## AuLa2P4Rh3 (P-4m2)
ML-r²SCAN results
shear modulus: 58 GPa